Output of a DFT surrogate for real and hypothetical materials (not simulated directly)

## BaAgSeF [P4/nmm]
ML-DFT-r2SCAN results
shear modulus G: 24.8 GPa

## PrIr2B2 [Fddd, no. 70]
ML-DFT-r2SCAN results
shear modulus G: 58 GPa

## Ba-Ag-Zn compound BaAg$_{4}$Zn$_{4}$ [I4/m]
ML-DFT-r2SCAN results
shear modulus G: 16.0 GPa

## Mg-Ni-Sn compound MgNi$_{4}$Sn$_{6}$ [I-42m]
ML-DFT-r2SCAN results
shear modulus G: 31.4 GPa